# Machine-learning estimates for real and hypothetical materials (not simulated directly)

ML-HSE06 predicts that strontium carbonate (001) (#11) (from the bulk band edges) has an ionization potential of 6.7 eV.

ML-HSE06 gives SnGe2O6 (100) (#5) (from the bulk band edges) an ionization potential of 9.6 eV.

ML-r2SCAN+rVV10 predicts that Cd12H24MgO2 (001) (#2) (from the bulk band edges) has an ionization potential of 5.6 eV.

ML-r2SCAN gives HgSrO2 (0001) (#166) (from the bulk band edges) an ionization potential of 4.7 eV.

ML-HSE06 predicts that C20H15NO (01-1) (#2) (from the bulk band edges) has an ionization potential of 5.6 eV.

ML-HSE06 gives CdKSb (021) (#62) (from the bulk band edges) an ionization potential of 3.3 eV.

ML-r2SCAN gives the (110) surface of MgGeN2 (I-42d) (from the bulk band edges) an ionization potential of 5.9 eV.

ML-HSE06 gives FeYBa2O5 (010) (#36) (from the bulk band edges) an ionization potential of 6.0 eV.